ML estimates for known or invented materials:

[ML-r2SCAN] AlCdCuS3 in Cm: static dielectric constant ε0 = 8.8
[ML-PBEsol] In3Pu3O13 in R3m: K0 = 134 GPa